Machine-learning estimates, not calculations

{"formula": "calcium fluoride", "sg": "Fm3̄m", "case": "sulfur–vacancy pair moving on the fluorine sublattice, fluorite-type, doubly positive", "xc": "ML-estimated r2SCAN", "migration barrier [eV]": 1.56}
{"formula": "GaN", "sg": "P63mc", "case": "Ti migration by the interstitial mechanism, wurtzite, charge +4", "xc": "estimated r2SCAN", "migration barrier [eV]": 1.62}
{"formula": "nickel", "sg": "Fm3̄m", "case": "lutetium–vacancy pair moving on the nickel sublattice, fcc", "xc": "ML-predicted r2SCAN", "migration barrier [eV]": 1.54}
{"formula": "silicon carbide", "sg": "F4̄3m", "case": "cadmium diffusing interstitially, 3C, net charge 0", "xc": "ML-r2SCAN", "migration barrier [eV]": 1.6}
{"formula": "CdTe", "sg": "F-43m", "case": "W migration by the vacancy mechanism, zinc-blende, on Cd's site, paired with a vacancy of Cd, charge +2", "xc": "estimated r2SCAN", "migration barrier [eV]": 1.8}
{"formula": "yttrium oxide", "sg": "Ia3̄", "case": "cobalt diffusing interstitially, bixbyite, singly negative", "xc": "ML-HSE06", "migration barrier [eV]": 1.18}
{"formula": "zirconia", "sg": "P4₂/nmc", "case": "copper diffusing interstitially, tetragonal, net charge 0", "xc": "ML-HSE06", "migration barrier [eV]": 1.42}
{"formula": "zinc sulfide", "sg": "F4̄3m", "case": "titanium diffusing interstitially, zinc-blende, doubly positive", "xc": "estimated r2SCAN", "migration barrier [eV]": 1.2}
{"formula": "zinc selenide", "sg": "F4̄3m", "case": "phosphorus diffusing interstitially, zinc-blende, singly negative", "xc": "surrogate HSE06", "migration barrier [eV]": 0.85}
{"formula": "GeO2", "sg": "P42/mnm", "case": "Br migration by the vacancy mechanism, rutile, on O's site, paired with a vacancy of O, charge +3", "xc": "estimated HSE06", "migration barrier [eV]": 2.77}
{"formula": "gallium antimonide", "sg": "F4̄3m", "case": "lanthanum–vacancy pair moving on the gallium sublattice, zinc-blende, triply positive", "xc": "estimated r2SCAN", "migration barrier [eV]": 2.03}
{"formula": "YAG", "sg": "Ia3̄d", "case": "rhenium diffusing interstitially, garnet, triply positive", "xc": "surrogate r2SCAN", "migration barrier [eV]": 1.49}
{"formula": "germanium", "sg": "Fd3̄m", "case": "chlorine diffusing interstitially, diamond-cubic, singly negative", "xc": "ML-estimated HSE06", "migration barrier [eV]": 1.24}
{"formula": "alumina", "sg": "R3̄c", "case": "ruthenium diffusing interstitially, corundum, net charge +4", "xc": "surrogate r2SCAN", "migration barrier [eV]": 4.25}
{"formula": "boron arsenide", "sg": "F4̄3m", "case": "antimony–vacancy pair moving on the boron sublattice, zinc-blende, singly positive", "xc": "ML-predicted r2SCAN", "migration barrier [eV]": 4.11}
{"formula": "titanium carbide", "sg": "Fm3̄m", "case": "tungsten–vacancy pair moving on the carbon sublattice, rock-salt", "xc": "surrogate r2SCAN", "migration barrier [eV]": 4.59}
{"formula": "hafnium oxide", "sg": "Pca2₁", "case": "selenium diffusing interstitially, polar orthorhombic, net charge 0", "xc": "ML-estimated r2SCAN", "migration barrier [eV]": 1.08}
{"formula": "zinc oxide", "sg": "P6₃mc", "case": "molybdenum diffusing interstitially, wurtzite, net charge 0", "xc": "surrogate HSE06", "migration barrier [eV]": 1.13}
{"formula": "indium oxide", "sg": "Ia3̄", "case": "strontium diffusing interstitially, bixbyite, doubly positive", "xc": "ML-predicted r2SCAN", "migration barrier [eV]": 1.79}
{"formula": "SiGe", "sg": "F4̄3m", "case": "manganese diffusing interstitially, ordered zinc-blende, triply positive", "xc": "ML-predicted r2SCAN", "migration barrier [eV]": 0.89}
{"formula": "silicon nitride", "sg": "P6₃/m", "case": "carbon–vacancy pair moving on the nitrogen sublattice, β-phase, doubly positive", "xc": "ML-predicted r2SCAN", "migration barrier [eV]": 3.93}
{"formula": "gallium phosphide", "sg": "F4̄3m", "case": "fluorine–vacancy pair moving on the phosphorus sublattice, zinc-blende, triply positive", "xc": "ML-estimated HSE06", "migration barrier [eV]": 2.54}
{"formula": "TiO2", "sg": "I41/amd", "case": "Ta migration by the vacancy mechanism, anatase, on Ti's site, paired with a vacancy of Ti, charge -3", "xc": "ML-r2SCAN", "migration barrier [eV]": 2.77}
{"formula": "cobalt disilicide", "sg": "Fm3̄m", "case": "oxygen–vacancy pair moving on the cobalt sublattice, fluorite-type", "xc": "surrogate r2SCAN", "migration barrier [eV]": 3.09}